However they are worded, all statements below give machine-learned estimates of the named method's results, not calculations or measurements. Some random noise has been added.

The surrogate r2SCAN meta-GGA data give the interfacial segregation energy for gallium occupying one Si site at the Si (001) face beneath a layer of Pd (fcc) (remark: an idealized interface) as -0.54 eV.
Turning to Sb on N's site next to interstitial Cl in BN (F-43m), the surrogate HSE06 hybrid DFT binding energy (positive if they attract) (between neutral defects) amounts to 1.9 eV.
The short answer is that the surrogate HSE06 hybrid DFT association energy for neutral pair from neutral constituents (energy cost of separating the pair) for a Ni–Cd defect pair (Niᵢ–Cd_Zn) in cubic ZnTe is 0.4 eV.
Going by surrogate HSE06 hybrid DFT, the pair binding energy for neutral defects (> 0 is attractive) for silicon-site indium neighboring an interstitial cobalt atom (In_Si–Coᵢ) in zincblende SiGe (modeled as an ordered alloy) should be 1.2 eV.
In this work, the segregation energy for substitutional gallium on the Si site at the boundary between Si (001) and a film of ScNiGa₂ (remark: an idealized interface) at the surrogate r2SCAN meta-GGA level is about -1.28 eV.
The surrogate HSE06 hybrid DFT binding energy (positive if they attract) (between neutral defects) for Cu on Si's site next to interstitial Co in diamond cubic Si (Fd-3m) is 1.6 eV.
